Estimates for ideal, clean interfaces

compound	theory	remark	work of separation [J m⁻²]
YSi(111)/Co2AlSi2(0001)	ML-estimated r2SCAN+rVV10	-	2.6
Ba3SnO(110)/YH2(111)	ML-estimated r2SCAN+rVV10	-	0.5
R-3m Cs2O(0001) on P63/mmc Sc2O2S(0001)	ML-estimated r2SCAN+rVV10	-	0.4
TaS2(0001)/YCu5(0001)	ML-estimated r2SCAN+rVV10	-	2.2
Ni(100)/Li(100)	ML-estimated r2SCAN+rVV10	-	2.6
Nd2S3(101)/Sm2O2Te(103)	ML-estimated r2SCAN+rVV10	-	0.8
InGaAs2(100) [zincblende (110)]/RbSmS2(0001)	ML-estimated r2SCAN+rVV10	-	0.2
CoPt(001)/Hf5Te4(100)	ML-estimated r2SCAN+rVV10	-	2.3
C2/m TiO(001) on Fm-3m LaSb(100)	ML-estimated r2SCAN+rVV10	-	1.5
Im-3m Li(111) on P63/mmc V2AlC(0001)	ML-estimated r2SCAN+rVV10	-	2.3
P63/mcm Hf5Si3(10-10) on Cmcm SrSn(111)	ML-estimated r2SCAN+rVV10	-	2.1
wurtzite-structured GaN(10−10)–Pd(001) interface	ML-estimated r2SCAN+rVV10	this method failed its lab check	2.6